Learned estimates of DFT results for possibly hypothetical materials (not calculations):

When SrAgZn2Ge [Imm2] is calculated with ML-r²SCAN, the bulk modulus is 63 GPa.
When Ta3Ti4Si5As2S8 [P-4m2, tetragonal] is calculated with ML-r²SCAN, the bulk modulus is 88 GPa.
We ran ML-r²SCAN on BaPt3 [P63/mmc] and found that its bulk modulus is 118 GPa.
We ran ML-r²SCAN on Y13Ga2Ge11 [Cmm2, orthorhombic] and found that its bulk modulus is 78 GPa.
We ran ML-r²SCAN on Fe8OsAl6Si9 [R-3m] and found that its bulk modulus is 201 GPa.
When Cu3(SO3)2Cl2 [C2/m, monoclinic] is calculated with ML-r2SCAN+rVV10, the bulk modulus is 37.5 GPa.
When La30Co3Ni2Se40 [R3m, rhombohedral] is calculated with ML-r²SCAN, the bulk modulus is 56 GPa.
We ran ML-r2SCAN+U on Ca3Fe2Al4O12 [C2/m] and found that its bulk modulus is 132 GPa.